Machine-learning estimates, not calculations

Fe3Al(110) (Fm-3m) grown on NiB(010) (Cmcm) | estimated r2SCAN+rVV10 | work per unit area to separate the interface into two free surfaces 3.8 J/m^2
Os(0001)–GeO2(100) (rutile type) interface | estimated r2SCAN+rVV10 (remark: this method failed a lab check: a work of adhesion's change between two substrates) | reversible work per unit area to separate the interface into two free surfaces 1.3 J/m^2
ZrTe2(0001) (P-3m1) grown on Mg2Ge(111) (Fm-3m) | estimated r2SCAN+rVV10 (remark: this method failed a lab check: work of separation) | work per unit area to separate the interface into two free surfaces 0.6 J/m^2
ZrGe2(010) (Cmcm) grown on Si(110) (Fd-3m) | estimated r2SCAN+rVV10 (remark: this method failed a lab check: work of separation) | work per unit area to separate the interface into two free surfaces 2.6 J/m^2